Estimates, from a fitted model

# ML-estimated electron affinity χ [eV]; ML-estimated nanoindentation hardness [GPa]
AuPS = 4.43 2.5
F = 4.35 0.52
Te0.62Se0.38 = 4.65 0.9
CuIn₀.₈Al₀.₂Se₂ = 4.42 2.4
orthorhombic Ag₂S₀.₇₉Se₀.₂₁ (space group P222₁, no. 17) = 4.17 0.39
Ag₃CF₅Ho₂ = 2.95 3.0
AsCsNa₂ = 1.37 1.1
Ge₂Se₉Sr₄ = 3.35 2.1